Estimates for ideal, clean interfaces

ML-estimated r2SCAN+rVV10 predicts that CaAgP(10-10) (P-62m) on a RbSmO2(0001) (R-3m) substrate has a work of separation W_sep of 0.42 J/m^2.